Approximate values from a learned model for known or invented materials.

Compound & Space group & Functional & Remark & Result \\
\hline
PtCa4 & C2/m & ML-DFT-r2SCAN & - & bulk modulus 24 GPa \\
a-SiTeSe (atomic ratio Si:Te:Se = 24:57:19) & - & ML-DFT-HSE06 & a learned potential made the glass & predicted gap without tail states 1.8 eV \\
a-Si–Ge–O (25.3 at.% Si, 8 at.% Ge and 66.7 at.% O) & - & ML-r2SCAN+rVV10 & a learned potential made the glass & Young's modulus 62 GPa \\
cubic SrZrO3(100)/FeSn(0001) & - & ML-r2SCAN+rVV10 & this method failed a lab check & work of separation 1.4 J/m² \\
a-GeAsTeSe (atomic ratio Ge:As:Te:Se = 5:8:47:40) & - & an ML model of a learned potential & - & density 5.0 g/cm³ \\
a-SiSe (atomic ratio Si:Se = 27:73) & - & ML-r2SCAN+D3 & a learned potential made the glass & predicted gap without tail states 2.2 eV \\
Mn3IrPd18Pt2 & P-1 & ML-DFT-r2SCAN & - & predicted band gap 0.0 eV \\
amorphous Ag23Se61S16 & - & ML-r2SCAN+rVV10 & a learned potential made the glass & Young's modulus 25 GPa \\